Crystal, Method, Remark, Zero-frequency dielectric constant
ZnSnGaOx glass (Zn:Sn:Ga = 68:16:16), ML-r2SCAN, a learned potential made the glass, 13.3
amorphous Si58Ni25Sr17 oxynitride with 21% N, ML-r2SCAN, a learned potential made the glass, 8.2
glassy gallium silicon oxynitride (Ga0.54Si0.46O1.153N0.384), ML-r2SCAN, a learned potential made the glass, 8.6
glassy Hf0.61La0.31Ti0.08O1.85, ML-r2SCAN, a learned potential made the glass, 21.4
amorphous Ni56P33Si11 oxide, ML-r2SCAN, a learned potential made the glass, 7.40
amorphous Ge20Se38S42, ML-r2SCAN, a learned potential made the glass, 6.28
amorphous In35W30Si27Ga8 oxide, ML-r2SCAN, a learned potential made the glass, 9.5
glassy silicon calcium oxynitride (Si0.66Ca0.34O1.313N0.232), ML-r2SCAN, a learned potential made the glass, 8.0
glassy Sc0.38Hf0.35Y0.17Si0.1O1.72, ML-r2SCAN, a learned potential made the glass, 17.8
glassy germanium lanthanum aluminum titanium oxynitride (Ge0.36La0.28Al0.22Ti0.14O0.875N0.583), ML-r2SCAN, a learned potential made the glass, 17.1
amorphous Bi79Ti21 oxide, ML-r2SCAN, a learned potential made the glass, 28.1
glassy magnesium-selenium (10 at.% Mg and 90 at.% Se), ML-r2SCAN, a learned potential made the glass, 9.0
amorphous Sb8Se61As31, ML-r2SCAN, a learned potential made the glass, 13.4
glassy Si0.31Al0.29B0.26Ba0.14O1.58, ML-r2SCAN, a learned potential made the glass, 6.36
glassy Te0.76Ca0.24Ox, ML-r2SCAN, a learned potential made the glass, 17.8
glassy Ba0.59Te0.17La0.12Pb0.12O1.23, ML-r2SCAN, a learned potential made the glass, 15.7
glassy Te0.68Si0.16Zr0.14Sn0.02Ox, ML-r2SCAN, a learned potential made the glass, 16.8
glassy As0.37S0.33Si0.24Te0.06, ML-r2SCAN, a learned potential made the glass, 8.2
glassy Si0.5Sr0.3Ge0.2O1.7, ML-r2SCAN, a learned potential made the glass, 7.6
glassy Se0.61In0.27S0.12, ML-r2SCAN, a learned potential made the glass, 16.5
glassy S0.78As0.14Y0.05Si0.03, ML-r2SCAN, a learned potential made the glass, 7.00
glassy In0.47Sb0.45Se0.08, ML-r2SCAN, a learned potential made the glass, 30.9
glassy Hf0.48Si0.35Zr0.17Ox, ML-r2SCAN, a learned potential made the glass, 12.6
amorphous Si83B9Al8 oxynitride with 8% N, ML-r2SCAN, a learned potential made the glass, 4.16
glassy Ge0.56Si0.26Te0.15P0.03, ML-r2SCAN, a learned potential made the glass, 20.4
amorphous B66Si34 oxynitride with 16% N, ML-r2SCAN, a learned potential made the glass, 3.89
amorphous Te85Bi8Mo7 oxide, ML-r2SCAN, a learned potential made the glass, 24.9
glassy Al0.52Zn0.29Si0.19O1.45, ML-r2SCAN, a learned potential made the glass, 8.4
amorphous O57Mg32Y11 oxide, ML-r2SCAN, a learned potential made the glass, 11.1
glassy Ge0.48Se0.26In0.14S0.12, ML-r2SCAN, a learned potential made the glass, 25.2
glassy Hf0.87Ba0.13Ox, ML-r2SCAN, a learned potential made the glass, 17.7
amorphous Pb40Zr38Ti16La6 oxide, ML-r2SCAN, a learned potential made the glass, 23.1